Estimates, from a fitted model

Columns: ML-estimated refraction index; ML-estimated formation enthalpy [eV/atom]; ML-estimated band gap [eV]
Sb0.8As1.2O5 | 1.75 -1.46 3.81
Na2VF6 | 1.42 -3.09 2.84
BaLa2F8 | 1.55 -4.38 8.88
Na6Se2IO8F | 1.59 -1.65 4.56
Cd0.54Mn0.46Te | 2.69 -0.50 2.02
Pb0.552Sr0.0546Cd0.2184Eu0.175F2 | 1.65 -2.85 4.12
GaS2 | 2.40 -0.74 2.73
K2NaCoF6 | 1.43 -2.77 3.15
CaZnSiO4 [Pnma] | 1.68 -2.96 5.78
GePtN2 | 3.39 0.07 1.35
NaNiSF7 | 1.39 -2.13 4.67
LiBa3SbO6 | 1.93 -2.63 4.08
Cd(NH3)2I2 | 1.85 -0.45 3.52
TlIBr2 | 2.30 -0.53 1.97
HgO0.94Se0.06 | 2.52 -0.50 2.08
LiCl0.2I0.8 | 1.89 -1.54 6.09